Machine-learning estimates, not calculations

| formula | method | remark | ideal work of separation (W_sep) [J/m²] |
|---|---|---|---|
| SrHg(110) (Pm-3m) on AlInP2(112) (P-4m2) [zincblende (110)] | estimated r²SCAN+rVV10 | this method failed a lab check: work of separation | 1.56 |